formula; theory; work of separation without relaxation [J/m^2]
Fe(100) contact to 1L-PtS2; ML-r²SCAN+rVV10; 3.3
monolayer HfS2 on ZrSiSe; ML-r²SCAN+rVV10; 0.3
Ir(111) contact to 1L-GaS; ML-r²SCAN+rVV10; 0.9
Re(10-10) contact to 1L-PtSe2; ML-r²SCAN+rVV10; 3.5
HfSiS contact to 1L-HfS2; ML-r²SCAN+rVV10; 0.3
V(110) contact to 1L-WSi2N4; ML-r²SCAN+rVV10; 1.1
VSe2 contact to 1L-SnSe; ML-r²SCAN+rVV10; 0.4
In(001) contact to 1L-phosphorene; ML-r²SCAN+rVV10; 0.5